Machine-learning estimates, not calculations

When P-3m1 Ti2O(0001) on Pna21 ZnCl2(110) is calculated with ML-estimated r2SCAN+rVV10 (remark: this method failed a lab check: work of separation), the separation work is 1.78 J/m2.
When rhombohedral HgIn(10-14) on top of hexagonal Sc2O2S(0001) is calculated with ML-estimated r2SCAN+rVV10 (remark: this method failed a lab check: work of separation), the separation work is 0.47 J/m2.
We ran ML-estimated r2SCAN+rVV10 on full-Heusler Co2FeAl(100) on top of tetragonal BaWO4(001) (remark: this method failed a lab check: work of separation) and found that its separation work is 1.1 J/m2.
We ran ML-estimated r2SCAN+rVV10 on tetragonal TaMoN(001) on top of cubic InP(100) (remark: this method failed a lab check: work of separation) and found that its separation work is 1.26 J/m2.
We ran ML-estimated r2SCAN+rVV10 on I4/mmm Mn3Ga(001) on Pnnm NiSb2(010) and found that its separation work is 2.3 J/m2.
When hexagonal YGa2(10-11) on top of cubic ScAs(100) is calculated with ML-estimated r2SCAN+rVV10, the separation work is 1.54 J/m2.
When tetragonal Sr3Ti2O7(001) on top of tetragonal Ba2ZrO4(001) is calculated with ML-estimated r2SCAN+rVV10, the separation work is 0.58 J/m2.
We ran ML-estimated r2SCAN+rVV10 on P42/mnm CrO2(100) on P21/m MoTe2(001) and found that its separation work is 0.56 J/m2.
We ran ML-estimated r2SCAN+rVV10 on tetragonal Cu2ZnGeS4(110) on top of tetragonal ZnGeP2(110) and found that its separation work is 0.88 J/m2.
We ran ML-estimated r2SCAN+rVV10 on CsCl-type VTc(111) on top of orthorhombic MgSiN2(010) (remark: this method failed a lab check: work of separation) and found that its separation work is 3 J/m2.
When NaCl-type PaN(111) on top of cuprite Cu2O(111) is calculated with ML-estimated r2SCAN+rVV10 (remark: this method failed a lab check: work of separation), the separation work is 4.46 J/m2.
We ran ML-estimated r2SCAN+rVV10 on hexagonal VB2(10-11) on top of body-centered cubic Mo(111) and found that its separation work is 4.03 J/m2.